At the ML-DFT-r2SCAN level, Na3Sr2HoMnCdO8 (R-3m) shows an electron effective mass m* of 3.2 m₀.
According to ML-r2SCAN, without spin-orbit coupling, over all directions, SrNb2Sb2O9 (I4/mmm) has an electron effective mass m* of 0.59 m₀.